Rough figures, taken from calculations and perturbed at random.

Q: What is the approximate r2SCAN meta-GGA segregation energy at the deepest site for Zr dissolved in Co at 450 K? A: -1.69 eV.
Using approximate HSE06 hybrid DFT, we find that the transition level above valence band (+2/+1) for an oxygen interstitial adjacent to an interstitial hydrogen atom (O$_{\mathrm{i}}$–H$_{\mathrm{i}}$) in bixbyite Y$_2$O$_3$ is about 0.83 eV.
In the case of Ga on Zr's site next to Mg on Zr's site in monoclinic ZrO2 (P21/c) (remark: the host may rearrange around Ga_Zr–Mg_Zr(0); the host may rearrange around Ga_Zr(+2); the host may rearrange around Mg_Zr(+2)), the binding energy (positive if they attract) (Fermi level at the host's own trapped hole's level) from approximate HSE06 hybrid DFT is 0.13 eV.
Turning to a MoTeS/MoTe$_2$ heterobilayer (remark: this method failed a lab check: barrier for holes), the approximate r2SCAN+rVV10 with HSE06 band edges hole barrier from the lower sheet into the upper amounts to 0.6 eV.
The table lists the approximate r2SCAN (Ansatz, on VASP's structure, k points: 4) shift of the electron barrier for As substituting for Si in atomic plane 3 of the interface between amorphous Ti$_{0.50}$(Si,Ge)0.50 and Si$_{0.5}$Ge$_{0.5}$ (site 1, 4 Si nearest neighbours, sample 23) as about -0.58 eV.
For B on Ga's site next to C on N's site in wurtzite GaN (P63mc), the lowest energy found relative to the nearest pair (charge -1, 4.54 Å apart) at the approximate r2SCAN meta-GGA level of theory is about 0.0 eV.
Based on approximate PBE0, the binding energy (positive if they attract) (C_N(-1) + O_i(0) → C_N–O_i(-1)) for an interstitial oxygen atom adjacent to carbon at the nitrogen position (O$_{\mathrm{i}}$–C$_{\mathrm{N}}$) in beta-Si$_3$N$_4$ is estimated at 2.49 eV.
